Surrogate-model predictions

Within ML-r2SCAN+rVV10, Al(111) on top of TiSi(001) (FeB structure) (remark: this method has passed no lab check, and failed one on pairs that react) is found to have an interfacial cleavage energy of 2.3 J/m2.

P6₃/mmc ZrNi₃(101̄1) on Pm3̄m ErMg(100) was studied in ML-r2SCAN+rVV10, where its work of separation (WoS) equals 3.85 J/m2.

Im3̄m W(110) on Pm3̄m FeCo(110) was studied in ML-r2SCAN+rVV10, where its work of separation (WoS) equals 5.42 J/m2.

Fm3̄m Ir(110) on Fm3̄m NiSi₂(110) was studied in ML-r2SCAN+rVV10, where its work of separation (WoS) equals 5 J/m2.

P6₃/mmc V₂AlC(0001) on Pm3̄m TiRe(110) was studied in ML-r2SCAN+rVV10, where its work of separation (WoS) equals 6.07 J/m2.

Fm-3m Co2MnSi(111) on C2/c ZrMo2O8(20-1) was studied in ML-r2SCAN+rVV10 (remark: this method failed a lab check: work of separation), where its work of separation (WoS) equals 1.91 J/m2.

Au(111) on top of CaMoO₄(001) (scheelite structure) was studied in ML-r2SCAN+rVV10 (remark: this method failed a lab check: a work of adhesion's change between two substrates), where its interfacial cleavage energy equals 0.44 J/m2.

P6₃/mmc Ti(101̄0) on Cmmm Ta₅B₆(010) was studied in ML-r2SCAN+rVV10, where its work of separation (WoS) equals 6.01 J/m2.

Within ML-r2SCAN+rVV10, Cmcm TiSi₂(001) on Im3̄m Li(100) is found to have a work of separation (WoS) of 1.75 J/m2.

R3̄m CuInO₂(011̄2) on I4₁/a ZrGeO₄(112) was studied in ML-r2SCAN+rVV10, where its work of separation (WoS) equals 2.09 J/m2.

Within ML-r2SCAN+rVV10, Cmme Pb₂OClF(010) on Pmc2₁ InGaN₂(100) [wurtzite (11-20)] is found to have a work of separation (WoS) of 0.82 J/m2.

Within ML-r2SCAN+rVV10, R-3m Sb(0001) on P63/mmc Co(0001) is found to have a work of separation (WoS) of 1.6 J/m2.

Within ML-r2SCAN+rVV10, Cmcm ScSi(001) on I4₁md TaAs(001) is found to have a work of separation (WoS) of 3.36 J/m2.

Fm3̄m Pb(111) on R3̄ CaMgC₂O₆(101̄4) was studied in ML-r2SCAN+rVV10 (remark: this method failed a lab check: work of separation), where its work of separation (WoS) equals 0.32 J/m2.

Within ML-r2SCAN+rVV10, F-43m CuCl(100) on I-4 ZnAl2Se4(001) is found to have a work of separation (WoS) of 1.22 J/m2.

P4̄m2 AlGaAs₂(100) [zincblende (110)] on P6₃/mmc InGaO₃(112̄0) was studied in ML-r2SCAN+rVV10, where its work of separation (WoS) equals 1.66 J/m2.

RuAl(110) on top of Ta₂O₅(111) (B-type pentoxide structure) was studied in ML-r2SCAN+rVV10 (remark: this method failed a lab check: a work of adhesion's change between two substrates), where its interfacial cleavage energy equals 1.42 J/m2.

Im3̄m Fe(110) on Fm3̄m Rb₂Se(110) was studied in ML-r2SCAN+rVV10 (remark: this method failed a lab check: work of separation), where its work of separation (WoS) equals 0.91 J/m2.

R3̄m KErTe₂(101̄4) on F4̄3m CdTe(110) was studied in ML-r2SCAN+rVV10, where its work of separation (WoS) equals 0.46 J/m2.

Within ML-r2SCAN+rVV10, I4/m Zr5Te4(110) on Fd-3m Si(100) (remark: this method failed a lab check: work of separation) is found to have a work of separation (WoS) of 1.44 J/m2.

Within ML-r2SCAN+rVV10, P6₃/mmc ZrNi₃(101̄0) on P312 SrGeTeO₆(0001) (remark: this method failed a lab check: work of separation) is found to have a work of separation (WoS) of 1.35 J/m2.

P4₂/mnm TaO₂(110) on P6/mmm TaB₂(101̄1) was studied in ML-r2SCAN+rVV10, where its work of separation (WoS) equals 1.54 J/m2.

P2₁3 CoSi(100) on P4/mmm BaNb₇O₉(001) was studied in ML-r2SCAN+rVV10, where its work of separation (WoS) equals 1.69 J/m2.

Within ML-r2SCAN+rVV10, P6₃/mmc Hf(0001) on P3̄1m Ta₂N(0001) is found to have a work of separation (WoS) of 6.06 J/m2.

I4/mcm Ta₅Ge₃(110) on Fm3̄m Ag(111) was studied in ML-r2SCAN+rVV10, where its work of separation (WoS) equals 2.68 J/m2.

P6/mmm SrPd₅(0001) on P6₃/mmc Dy(0001) was studied in ML-r2SCAN+rVV10, where its work of separation (WoS) equals 4.17 J/m2.

Fm3̄m DyH₂(111) on P6̄c2 BaTiSi₃O₉(0001) was studied in ML-r2SCAN+rVV10 (remark: this method failed a lab check: work of separation), where its work of separation (WoS) equals 1.84 J/m2.

Within ML-r2SCAN+rVV10, P-3m1 Ni2In3(0001) on R-3 SbI3(0001) (remark: this method failed a lab check: work of separation) is found to have a work of separation (WoS) of 0.44 J/m2.

Within ML-r2SCAN+rVV10, I4₁/amd LuVO₄(110) on R3̄m RbTmO₂(0001) is found to have a work of separation (WoS) of 0.37 J/m2.

Fm-3m TbAs(100) on Cmcm TaB(010) was studied in ML-r2SCAN+rVV10, where its work of separation (WoS) equals 2.71 J/m2.

Fm3̄m NdSe(100) on I4̄2d MgGeAs₂(110) was studied in ML-r2SCAN+rVV10 (remark: this method failed a lab check: work of separation), where its work of separation (WoS) equals 1.11 J/m2.

Ce(111) on top of Sr₂TiO₄(001) (K2NiF4 structure) was studied in ML-r2SCAN+rVV10 (remark: this method failed a lab check: a work of adhesion's change between two substrates), where its interfacial cleavage energy equals 1.69 J/m2.